Estimates, from a fitted model

Columns: ML-estimated average atomic volume [Å³]; ML-estimated Debye temperature [K]; ML-estimated enthalpy of formation [eV/atom]; ML-estimated melting point T_m [K]; ML-estimated rigidity modulus [gigapascals]
HoCoO<sub>2</sub> | 12.97 350 -2.65 2070 57
LiLuHg | 21.5 191 -0.42 1093 27
Ni2Cu2ClF7 (P21/m) | 12.41 356 -1.89 1063 30
GdCdPd4 | 17.36 245 -0.67 1585 46
CsBaZr2P3O13 | 15.44 423 -3.14 1867 44
CsAs<sub>3</sub>S<sub>5</sub> | 26.7 179 -0.45 687 10
La<sub>3</sub>SiPb<sub>18</sub>Cl<sub>3</sub>O<sub>23</sub> | 19.94 190 -1.74 1185 19
Sr<sub>6</sub>Ca<sub>2</sub>Ru<sub>3</sub>Ba<sub>0.7</sub>Ta<sub>0.3</sub>O<sub>18</sub> | 13.84 407 -2.52 1931 57
Hf<sub>3</sub>Mn<sub>2</sub>Ge<sub>5</sub> | 16.39 334 -0.56 1707 76
CsY<sub>2</sub>AgSe<sub>4</sub> | 27.9 209 -1.70 1501 23
TiH<sub>12</sub>B<sub>2</sub>O<sub>4</sub>F<sub>6</sub> | 9.31 317 -1.57 370 9
C2H8PO4N4Cl | 10.16 315 -0.78 469 9
K<sub>2</sub>Sn<sub>2</sub>Se<sub>5</sub> | 30.6 154 -0.81 834 10
SrGaPt | 22.6 194 -0.82 1384 23
Ho<sub>2</sub>K<sub>3</sub>Br<sub>9</sub> | 33.9 142 -2.13 946 7.7
RbCu4Bi3S9 | 22.3 206 -0.43 938 21
RbYCdSe<sub>3</sub> | 29.6 184 -1.55 1361 16
K<sub>2</sub>Mo<sub>3</sub>Br<sub>2</sub>F<sub>6</sub> | 20.1 189 -2.20 771 11
Rb<sub>5</sub>GaSe<sub>4</sub> | 35.8 142 -1.28 1047 7.0
SrGaBO3F2 | 11.53 428 -3.10 1378 43
YCu<sub>2</sub>P<sub>2</sub> | 16.10 364 -0.82 1593 56
AlBaS<sub>4</sub> | 25.9 249 -1.49 1208 16
Tl<sub>3</sub>GeO<sub>3</sub>(FeH<sub>2</sub>) | 17.34 168 -0.78 731 15
Ba4Si20Ni3 | 19.34 406 -0.33 1338 46